Surrogate-model predictions:

Calculations on Cd2MgMnTe4 (I-42m) (T = 300 K) with ML-r2SCAN+rVV10 yield a lattice contribution to thermal conductivity in the isotopically pure limit of 5 W m-1 K-1. With ML-RPBE, we obtain for the (111) surface of FeCo2Si3 (Cmmm) a DFT (RPBE) adsorption energy for H* of -0.1 eV. With ML-r2SCAN, we obtain for Ra(XeF2)5(AsF6)2 (Fmmm) a bulk elastic modulus of 14 GPa. With ML-r2SCAN+rVV10, we obtain for CsTlCl2 (R-3m) a formation enthalpy of -1.7 eV/atom. Calculations on KAgRhF6 (P312) with ML-HSE06 yield a predicted band gap of 1.2 eV. Calculations on CaTm2S4 (Pnma) (T = 300 K) with ML-r2SCAN yield a lattice contribution to thermal conductivity in the isotopically pure limit of 3.0 W m-1 K-1. Calculations on amorphous Si49Sr42Ta9 oxynitride with 34% N with ML-HSE06 (remark: a learned potential made the glass) yield a predicted bandgap with tail states of 3.9 eV. Calculations on Mn3Al9Si (P6_3/mmc) with ML-r2SCAN yield an average linear thermal expansion coefficient at room temperature of 13 10⁻⁶/K. With ML-r2SCAN, we obtain for Ti3NbRh2 (P4/mmm) a shear modulus μ of 51 GPa. With ML-HSE06 on a learned potential's paths, we obtain for Mg migration by the vacancy mechanism in MgNi2Fe(VO4)3 (Imma) (charge: 2, path: the easiest) a migration energy barrier of 1.3 eV. With ML-r2SCAN, we obtain for amorphous Al74Ti13Zr13 oxide (remark: a learned potential made the glass) a total dielectric constant (electronic + ionic) of 12. With ML-r2SCAN, we obtain for a neutral Ca vacancy defect (VCa) in Ca5Pt2Au (I4/mcm) (Ca-rich regime) a defect formation enthalpy ΔH_f of 1.6 eV.